Estimates, from a fitted model

Columns: ML-estimated Debye characteristic temperature [K]; ML-estimated thermal conductivity [W/(m K)]; ML-estimated formation enthalpy [eV per atom]
InCu4Si | 323 53 -0.07
Na3Se4Ta | 160 0.81 -1.1
Zn0.146Si0.336Fe0.934Ge0.584 | 461 2.56 -0.21
SrVGe2O7 | 423 2.02 -2.4
SrPd3S4 | 281 2.61 -0.9
Ga0.21Re3Si6.79 | 556 28.3 -0.30
LaCa0.6Ba0.4NiO4 | 391 2.75 -2.7
Y3Ru4Ge12 | 342 4.29 -0.54
cubic ZrTaVCrRu [Im-3m, #229] | 325 19.0 -0.26
SmMgCu4 | 293 28.8 -0.22
NaOs4Zn3O12 [Im-3] | 443 4.03 -1.3
NaYb2TiSe6 | 194 0.88 -1.6
Mo0.9Ni0.1 | 425 23.0 0.01
Al0.95In0.05GeSe | 252 7.9 -0.66
Sr2Cu6N5 | 317 8.5 -0.11
SmIr3 | 185 9.6 -0.55